In place of calculations or measurements, all entries below give a machine-learned model's estimate of what the named method would yield. Some random noise has been added.

The ML-predicted r2SCAN value of the segregation energy per dopant atom for the P_Ge substitutional defect at the interface that Ge(001) forms with NiSi (remark: an idealized interface) is -1.3 eV.
The energy of segregation (dopant at the optimal interface site minus dopant in the semiconductor) that ML-predicted r2SCAN assigns to the LaGe (relaxed from COD 7222537)/Ge(110) interface with S on the Ge sublattice (remark: an idealized interface) is -3.83 eV.
In the ML-predicted r2SCAN description of ZrGe2 (C49) on Ge(111) with Se on the Ge sublattice at the interface (remark: an idealized interface), the dopant segregation energy is -2.9 eV.
Based on ML-predicted r2SCAN, the interfacial dopant segregation energy for an interface between YGe and Si(110) containing a single Mo interstitial (remark: an idealized interface) is estimated at -2.64 eV.
In the ML-predicted r2SCAN description of an interstitial F atom at the buried interface of Cr-covered Si(001) (remark: an idealized interface), the best-site segregation energy (interface minus semiconductor interior) is -1.8 eV.
What does ML-predicted r2SCAN give for the segregation energy (best interface site versus semiconductor bulk, negative values favour pile-up) of one Cr atom in an interstitial position at the interface that Si(001) forms with amorphous Ho2Si2O7 (remark: an idealized interface; a learned potential made the glass)? -1.99 eV.
With exchange and correlation described by ML-predicted r2SCAN, the interface segregation energy (referenced to the dopant inside the semiconductor, negative if the best interface site attracts it) for Mg occupying one Si site at the interface of Si(110) with an overlayer of IrSi (remark: an idealized interface) is about -2.77 eV.
Next is a single C atom replacing Si at the junction of Zr3Cu4Si2 (relaxed from COD 1539121) and Si(110) (remark: an idealized interface), where ML-predicted r2SCAN puts the interface segregation energy (referenced to the dopant inside the semiconductor, negative if the best interface site attracts it) at -1.0 eV.
[ML-predicted r2SCAN] The interfacial dopant segregation energy for an extra Ta atom between lattice sites at the boundary between Si(111) and a film of Y3Ge5 (AlB2 type with ordered vacancies) (remark: an idealized interface) is -0.3 eV.
Within ML-predicted r2SCAN, the interfacial segregation energy (energy at the preferred interface site, taking the semiconductor interior as zero) for substitutional Zn at the boundary between Si(001) and a film of Pt3In (relaxed from COD 9009698) (remark: an idealized interface) comes to -1.7 eV.
